All values below are estimates from a machine-learned model of what the named method would give, not calculations or measurements. Some random noise has been added.

If estimated DFT (r2SCAN) is used for the C interstitial at an interface site in the a-Al₂Mg₂O₅/Si (001) stack (remark: an idealized interface; a learned potential made the glass), the resulting segregation energy (negative when the best interface site is more stable than a site inside the semiconductor) is about -0.8 eV.
The estimated DFT (r2SCAN) functional places the interfacial segregation energy (energy at the preferred interface site, taking the semiconductor interior as zero) for an extra Ti atom between lattice sites at the Ge (001) face beneath a layer of Hf₂Si (remark: an idealized interface) at -2.5 eV.
The relaxed separation energy per unit area that estimated DFT (r2SCAN) assigns to Ru (0001) deposited over 5.1 atoms/nm² of B on Zr-ended ZrB₂ (0001) (aluminium diboride type) (remark: not checked against measurements) is about 5.0 J m⁻².
The value we adopt for the estimated DFT (r2SCAN) work of separation of Sn (100) on ZrN (001) (rock salt type) with 7.6 S atoms per square nanometre between them (remark: not checked against measurements) is 0.30 J m⁻².
[estimated hybrid DFT (HSE06)] The pair binding energy (neutral pair from neutral constituents, energy cost of separating the pair) for W at an interstitial site adjacent to Al at an interstitial site in zinc-blende Si0.5Ge0.5 (an ordered alloy) is about 1.03 eV.
The estimated hybrid DFT (HSE06) functional places the neutral-pair binding energy for an extra W atom on the monolayer immediately neighbouring the Ba-on-Mo substitution in single-layer MoS₂ at about 7.28 eV.
Estimated DFT (r2SCAN) segregation energy for the Tl/SiGe (110) heterointerface hosting the Pd interstitial (remark: an idealized interface): -1.6 eV.
The entry for a film of Pd (111) on RuO₂ (110) (rutile type) with Cl impurities at 8.9e14 cm⁻² at the interface (remark: not checked against measurements) records the estimated DFT (r2SCAN) relaxed separation work as 0.4 J m⁻².
For the (In_{Ga} + V_{As}) complex in zinc-blende GaAs (F4̄3m), we find the estimated hybrid DFT (HSE06) binding energy (positive if they attract) (between neutral defects) to be 1.1 eV.
The estimated DFT (r2SCAN) prediction for the segregation energy (best interface site versus semiconductor bulk, negative values favour pile-up) of an interstitial Na atom at the interface between Nb (bcc) and Ge (111) (remark: an idealized interface) is -0.9 eV.
Note that the estimated DFT (r2SCAN) relaxed separation energy per unit area for Si₃N₄ (0001) (β-silicon nitride structure) coated with Pd (001), with P at an areal density of 8.0 nm^-2 at the boundary (remark: not checked against measurements) is 1.0 J m⁻².
In this work, the binding energy (isolated defects minus complex) for neutral pair from neutral constituents for a defect pair of Na in an interstitial position and C in an interstitial position (Na_i–C_i) in zinc-blende BAs at the estimated hybrid DFT (HSE06) level is 1.6 eV.
With estimated DFT (r2SCAN), the interface segregation energy (referenced to the dopant inside the semiconductor, negative if the best interface site attracts it) for the Mg-on-Si substitution in the interfacial region of a-Sc₀.₈Y₀.₂O₁.₅/Si (001) (remark: an idealized interface; a learned potential made the glass) is -1.13 eV.
For the segregation energy (negative when the best interface site is more stable than a site inside the semiconductor) of the F interstitial at the junction of Rh₂Ge and Si (001) (remark: an idealized interface), estimated DFT (r2SCAN) yields -1.5 eV.
System: the Te–Cu complex (Te_O–Cu_Si) in alpha-quartz SiO2; functional: estimated hybrid DFT (HSE06); pair binding energy for neutral defects (positive if bound): 3.68 eV.
